A fitted model's guesses for real and hypothetical materials

Formula; Method; Remark; Threshold shift [V]
amorphous SiO2/HfO2 with an oxide layer of 50% Sc and 50% Ga; ML-DFT (r2SCAN); "a learned potential made the glass; this method failed a lab check; the HfO2 is largely crystalline"; -0.032